Machine-learning estimates, not calculations

According to ML-predicted HSE06, yttrium in place of one hafnium atom next to a copper interstitial in HfO2 (Pca21) has a binding energy evaluated at the conduction band's bottom of 0 eV.